Estimates, from a fitted model

# ML-estimated band gap [eV]; ML-estimated thermal conductivity [W/(m K)]
Al₂NiTe₄ = 0.9 2.6
Ce(TlTe)₃ = 0.74 0.50
FeSeMoO₆ = 2.5 2.3
Cu₁.₈₅Zn₀.₆₆Cd₀.₄₄Sn₀.₈Si₀.₂S₄.₁ = 1.6 2.0
TeF3 = 4.5 1.2
La₂HgS₄ = 2.3 1.0
BBiSe₃ = 1.2 0.9
Ba₂InAsSe₅ = 2.0 0.58
CdCeRbS3 = 2.6 1.2
MnN₄H₆O₆ = 3.2 1.6
AlInCuO₄ = 2.3 6.2
Cs₁.₈₈Rb₀.₁₂NaCl₂I [Pnma, #62] = 5.9 0.43
BaCaAs₂O₇ = 4.9 1.8
KLa(CO₃)₂ [Pmc2₁, #26] = 6.2 1.6
CoIBr = 3.4 1.7
Sr₀.₀₄CrPb₀.₉₆O₄ = 2.3 1.6
KCe₂CuSe₄ = 1.6 1.2
Ni₀.₈Fe₀.₂PSe = 0.47 5.2
Ti₀.₃Pb₀.₇O₂ = 2.2 8
Sr₂ZrCu₂S₅ [C2/m, #12] = 1.4 1.0
K₄SnSe₃ = 2.1 1.0
Cu₂Pd₀.₅Zn₀.₅GeO₂Se₂ = 1.3 1.4
Zn0.01Ga0.99P0.99O0.01 = 2.2 41
Ca₂PrRuS₆ = 1.1 1.1
Y3Se4Br = 2.2 1.5
TeH₅Br₃O₅ = 3.0 1.2
KGd₀.₉₈Y₀.₀₂S₂ = 3.8 2.7
Ca₂PtAlO₆ [C2/m, #12] = 2.4 4.7
Tb₂W₃O₁₂ [C2/c, #15] = 3.9 2.4
K2Hg3(TiSe4)2 = 1.6 0.47
Na2MnSi2O6 = 4.8 2.4
Zn₀.₈Mn₀.₂S = 3.5 5.2